Predictions of a model fitted to DFT for possibly hypothetical materials (not calculations).

According to ML-r2SCAN+rVV10 with HSE06 band edges, Imma MgB7(011) on Pnma SrIn2O4(100) has a ΔE_v (film relative to the substrate) of 2.6 eV.

At the ML-r2SCAN+rVV10 with HSE06 band edges level, Mg3Nb6O11(0001) covered by CsH(100) shows a ΔE_v (film relative to the substrate) of -1.7 eV.

According to ML-r2SCAN+rVV10 with HSE06 band edges, Li2Te(110) covered by Cu2CdGeTe4(110) has a ΔE_v (film relative to the substrate) of 0.7 eV.

According to ML-r2SCAN+rVV10 with HSE06 band edges, PbSe(110) covered by ZnSnSb2(110), coincidence cell 3 has a ΔE_v (film relative to the substrate) of 0.5 eV.

According to ML-r2SCAN+rVV10 with HSE06 band edges, Ca3BiN(100) covered by Bi2O3(10-1) has a ΔE_v (film relative to the substrate) of -2.7 eV.

At the ML-r2SCAN+rVV10 with HSE06 band edges level, Rb2S3(100) covered by rhombohedral GeTe(11-20) shows a ΔE_v (film relative to the substrate) of 1.3 eV.

At the ML-r2SCAN+rVV10 with HSE06 band edges level, P-3m1 SrZn2As2(0001) on P63/mmc GaS(0001) shows a ΔE_v (film relative to the substrate) of 1.8 eV.

At the ML-r2SCAN+rVV10 with HSE06 band edges level, Si(110) covered by BP(100), coincidence cell 3 shows a ΔE_v (film relative to the substrate) of -0.2 eV.